Surrogate-model predictions

crystal, method, remark, work of separation [J/m²]
Pnma MgB4(101) on P63/mmc Na3As(0001), estimated r²SCAN+rVV10, -, 1.15
CrB-type TaB(010)/rhombohedral RbTmS2(10-11), estimated r²SCAN+rVV10, this method failed a lab check: work of separation, 1.52
Pmmn Cu3Sn(001) on Pm-3m ScRh3(100), estimated r²SCAN+rVV10, -, 3.6
tetragonal Hf2Si(101)/cubic NbN(100), estimated r²SCAN+rVV10, -, 3.14
CoSi(001)–Pt(111) interface, estimated r²SCAN+rVV10, "this method has passed no lab check, and failed one on pairs that react", 3.82
tetragonal NbPd3(001)/rhombohedral KSmS2(10-11), estimated r²SCAN+rVV10, this method failed a lab check: work of separation, 1.26
Mn5Si3-type Y5Si3(0001)/hexagonal CaAgP(10-10), estimated r²SCAN+rVV10, this method failed a lab check: work of separation, 2.38
tetragonal TiH2(101)/hexagonal YCuO2(11-20), estimated r²SCAN+rVV10, this method failed a lab check: work of separation, 1.26